Crystal	Symmetry	Functional	Formation enthalpy [eV/atom]
YNi3Ga2	P-62m	ML-DFT (r2SCAN)	-0.54
InFe₆₄Si₆₃	#221	ML-DFT-PBEsol	-0.60